Task: estimate the ML-r²SCAN+rVV10 result for ZnAl2SeS3 (P1).
Answer: second-order elastic constant C13 36 GPa

Q: What does ML-r2SCAN meta-GGA give for Ti3SnY5 (P-3m1)?
A: The DOS at E_F is 0.68 per eV per atom.

Q: What does ML-r2SCAN meta-GGA give for Fe4AsP3 (Pmm2)?
A: The electrical resistivity times electron MFP is 45.3 ×10⁻¹⁶ Ω m².

Q: What does ML-r²SCAN+U and HSE06 give for FeTa(P2O7)2 (P1, no. 1)?
A: The largest effective e_31 of a substrate-clamped film is 0.147 C m⁻².

Q: What does ML-r²SCAN+rVV10 with HSE06 band edges give for the point defect Co_Sr in MgSrTe2 (R3m, no. 160) (in the growth that favours it most) (remark: further charges may be stable)?
A: The formation energy at the VBM for charge state 0 is 1.33 eV.

Task: estimate the ML-r2SCAN meta-GGA result for Al18In4Ga6Sn12Ir5 (P-62m, no. 189).
Answer: R at λ = 550 nm 66.0 %

Q: What does ML-r²SCAN+rVV10 give for C15H12MgN4O4 (P-1, no. 2)?
A: The m_e* (DOS) is 7.3 mₑ.

Task: estimate the ML-r2SCAN meta-GGA result for CaFeSbF (P4/nmm) (at 300 K).
Answer: constant-volume heat capacity 2.06 MJ/(m³ K)

Q: What does ML-r2SCAN meta-GGA give for Li2Ti3O6 (Fddd, no. 70)?
A: The ħω_p (max) is 2.32 eV.

Task: estimate the ML-r2SCAN meta-GGA result for YbAsS4 (I41/a) (at 300 K).
Answer: 100 × τ_4ph⁻¹/τ_total⁻¹ for heat-carrying modes 7.7

Task: estimate the ML-HSE06 hybrid DFT result for Na2FeO3 (P-1, no. 2).
Answer: sub-gap reflectivity R 0.120

Task: estimate the ML-r2SCAN meta-GGA result for V2Pd9Sn (P4/mmm, no. 123).
Answer: interband contribution to ε_2 at 0.5 eV 66

Task: estimate the ML-r2SCAN meta-GGA result for Sc4Zn3Ge (Pmm2).
Answer: K/G 1.75

Q: What does ML-r2SCAN meta-GGA give for La2PdAu4Al3 (P-4m2)?
A: The interband contribution to ε_2 at 1.25 eV is 22.9.

Q: What does ML-r2SCAN meta-GGA give for NaDyTi2O6 (Pmn2_1, no. 31)?
A: The B is 179 GPa.

Task: estimate the ML-r2SCAN meta-GGA result for Cu8Br (I4/mmm, no. 139).
Answer: energy of the lowest-lying plasmon 12.0 eV